Surrogate-model predictions

According to ML-estimated HSE06, an Y atom occupying a Hf lattice site neighboring an interstitial N atom (Y_Hf–N_i) in monoclinic hafnia has a binding energy (positive if they attract) (Y_Hf(-1) + N_i(+2) → Y_Hf–N_i(+1)) of 0.77 eV.